A fitted model's guesses (not simulated directly):

ML-r²SCAN run on Hf2CSe (R3m, No. 160) finished: estimated band gap = 0.00 eV
ML-r2SCAN with HSE06 band edges run on MgIrO4·Sc2O (P-1, No. 2), vacancy on the Sc sublattice (remark: further charges may be stable) finished: transition level above valence band (0/-1) = 0.66 eV
ML-r2SCAN+rVV10 run on TiGa3O6 (Ia-3, No. 206) finished: shear modulus = 81 GPa
ML-r2SCAN+rVV10 with HSE06 band edges run on YAlO3(100) (Pnma) covered by KO(110) (Cmce), lattice match 2 finished: valence offset (film less substrate) = 1.65 eV
ML-r2SCAN+rVV10 with HSE06 band edges run on BeGa4BSb2P5 (P-1), interstitial Ga (remark: further charges may be stable) finished: transition level above valence band (+1/0) = 1.00 eV
ML-r²SCAN run on Pa3Sn (Pm-3m) finished: energy of formation = -0.18 eV/atom
ML-r2SCAN+rVV10 run on Pnma Ni2Si(100) on Ibam Ba2ZnAs2(110) (remark: this method failed a lab check) finished: work of separation = 1.58 J/m²
ML-HSE06 with spin–orbit coupling run on GaAs0.4375Sb0.5625/Al0.5625Ga0.4375As0.4375Sb0.5625 heterojunction, coherently strained to (001)-oriented GaAs (remark: this method failed a lab check) finished: electron barrier from the first layer into the second = 0.01 eV
ML-r²SCAN run on AcYCF2 (P21/m), (001) surface finished: ionization energy = 3.16 eV
ML-r²SCAN run on amorphous SiO2/HfO2 with an oxide layer of 75% Eu and 25% V (remark: a learned potential made the glass; this method failed a lab check; the HfO2 is largely crystalline) finished: threshold shift = -0.337 V
ML-r²SCAN run on NbV3O (P-6m2, No. 187) finished: shear modulus = 92 GPa
ML-r²SCAN run on W2Y2Ge2C (C2/m, No. 12) finished: mean linear thermal expansion at 300 K = 7.0 ppm/K
ML-r²SCAN run on Hf2YCsO6 (P-4, No. 81), at 300 kelvin finished: isotopically pure lattice thermal conductivity = 3.7 W/(m K)
ML-r2SCAN+rVV10 run on LiPb(11-20) (R-3m)/BaGeF6(01-12) (R-3m) (remark: this method failed a lab check) finished: work of separation = 0.51 J/m²
ML-r²SCAN run on InMg6NaS8(111) surface (Fm-3m, No. 225) finished: surface energy = 0.73 J/m2
ML-HSE06 run on La2PdGaSe5 (Pnma) finished: estimated band gap = 0.42 eV
ML-r2SCAN on a learned potential's paths run on Ti2Zr3Mg6HfO18 (Fm-3m, No. 225), O vacancy (V_O) diffusion, ion charge: -2, path: the easiest finished: migration barrier = 1.00 eV
ML-r2SCAN+rVV10 run on CdCo3Sn8Cl18F6 (I4/mmm) (remark: without LO-TO splitting) finished: top optical phonon = 418 cm-1
ML-r²SCAN run on GaLuCaO4(010) surface (Pnma, No. 62) finished: surface energy = 1.31 J/m2
ML-r²SCAN run on film of C49-TiSi2 on AlGaAs2(110) finished: interface energy = 1.11 J/m²
ML-HSE06 run on ZnAlS4 (P2/m) finished: estimated band gap = 0.48 eV
ML-HSE06 with spin–orbit coupling run on MgS0.625Se0.125Te0.25/Hg0.25Cd0.1875Zn0.5625S0.75O0.25 heterojunction, coherently strained to (001)-oriented InP (remark: this method failed a lab check) finished: hole barrier from the first layer into the second = -0.05 eV
ML-r2SCAN+rVV10 run on LaZn5(0001) (P6/mmm)/NaCl(100) (Fm-3m) (remark: this method failed a lab check) finished: work of separation = 0.38 J/m²
ML-r2SCAN+rVV10 run on TlPbPSe4 (Pna21), (110) surface finished: surface energy = 0.28 J/m2